{"formula": "Mg3Mn7Ga2", "sg": "No. 166", "xc": "ML-r2SCAN meta-GGA", "C33 [GPa]": 149}
{"formula": "Zn2CoTeO6", "sg": "No. 146", "xc": "ML-r2SCAN+U", "T_CW [K]": -22}
{"formula": "TaSe3", "sg": "P21/m", "xc": "ML-r2SCAN+rVV10", "lowest bare plasma energy over all polarisations [eV]": 0.83}
{"formula": "Ni3CSi2", "sg": "No. 26", "xc": "ML-r2SCAN meta-GGA", "C_abs/V of a small sphere in water (400–700 nm) [μm²/μm³]": 13.1}
{"formula": "NaSr3SbO6", "sg": "No. 167", "xc": "ML-r2SCAN meta-GGA", "phonon free energy F_ph(100 K) [meV/atom]": 52.5}
{"formula": "SrRu4P12", "sg": "No. 204", "xc": "ML-r2SCAN meta-GGA", "C_abs/V of a small sphere in water (400–700 nm) [μm²/μm³]": 4.79}
{"formula": "Sc16Pb3C3S8O2", "sg": "No. 186", "xc": "ML-r2SCAN meta-GGA", "modulus of elasticity [GPa]": 167}
{"formula": "Ta3AsO10", "sg": "No. 1", "xc": "ML-r2SCAN shifted to the HSE06 gap", "refractive index n in the crystallographic c direction at λ = 589 nm": 2.12}
{"formula": "YRh3Zn2", "sg": "No. 191", "xc": "ML-r2SCAN meta-GGA", "C_abs/V of a small sphere in water (400–700 nm) [μm²/μm³]": 19.2}
{"formula": "La3ScTe4", "sg": "No. 65", "xc": "ML-r2SCAN+rVV10", "density of states at the Fermi energy [per eV per atom]": 0.687}
{"formula": "TlAlS2", "sg": "C2/c", "case": "Ir on Al's site", "xc": "ML-r2SCAN+rVV10, against HSE06's band edges", "energy separation between the deepest defect level and the nearest band edge [eV]": 1.07}
{"formula": "ScTeCl", "sg": "No. 194", "xc": "ML-r2SCAN meta-GGA", "phonon free energy F_ph(600 K) [meV/atom]": -174}